These calculated values have been blurred a little, so none is exact

[approximate HSE06] sapphire (Al2O3), nitrogen on the oxygen site: ε(+3/+2) above the valence band maximum = 0.97 eV
[approximate HSE06] monoclinic HfO2, single Sn atom replacing Hf with a single Al atom replacing Hf as its nearest neighbour: -1/-3 level, VBM-referenced = 4 eV